# Neural-network predictions for real and hypothetical materials (not calculations)

Compound & Symmetry & Case & Functional & Remark & Result \\
\hline
MgAg$_{2}$SiSe$_{4}$ & No. 82 & - & ML-r2SCAN & - & r2SCAN-BTE orientationally averaged lattice thermal conductivity at room temperature in the isotopically pure limit 0.48 W/(m·K) \\
Mg5Ga2 on ZnO(0001) & - & - & ML-r²SCAN with HSE06 band edges & this method failed a lab check & Schottky barrier to the conduction band -0.48 eV \\
amorphous Al$_{0.61}$La$_{0.39}$O$_{x}$N$_{y}$ (N/(N+O) = 0.09) & - & - & ML-HSE06 & a learned potential made the glass & predicted electronic band gap taking tail states into account 4.37 eV \\
Tl$_{3}$CoO$_{12}$F$_{12}$ & No. 148 & - & ML-r²SCAN+rVV10 & - & predicted VBM–CBM gap 0.89 eV \\
W$_{2}$MgCaS$_{8}$ & No. 12 & temperature: 300 & ML-r2SCAN & - & r2SCAN-BTE orientationally averaged lattice thermal conductivity at room temperature in the isotopically pure limit 2.01 W/(m·K) \\
ZrIr$_{3}$(110) deposited on SiGe(110) & - & - & ML-r²SCAN+rVV10 with HSE06 band edges & this method failed a lab check & Schottky barrier to the conduction band 0.79 eV \\
TiGa3 on AlSb(110) & - & - & ML-r2SCAN & - & interfacial energy γ 1.12 J/m2 \\
Ta$_{0.8}$Mg$_{0.2}$O$_{2.2}$/GaN gate stack & - & - & ML-r²SCAN with hybrid band edges & a learned potential made the glass; this method failed a lab check & electron injection barrier 1.45 eV \\
Ba3In2O5Te & P4/mmm & - & ML-r2SCAN & without LO-TO splitting & maximum zone-center phonon frequency (no LO-TO splitting) 649 cm^-1 \\
Ta$_{5}$SeS & No. 107 & - & ML-PBEsol & - & shear elastic modulus 57 GPa \\
Hf$_{4}$Cr$_{3}$Na$_{2}$Ge$_{3}$O$_{24}$ & No. 9 & - & ML-r2SCAN & - & total (electronic + ionic) dielectric constant 12.9 \\
Ba2HfF2 & I4/mmm & (102) surface & ML-r²SCAN+rVV10 & - & E$_{surf}$ 0.62 J/m2 \\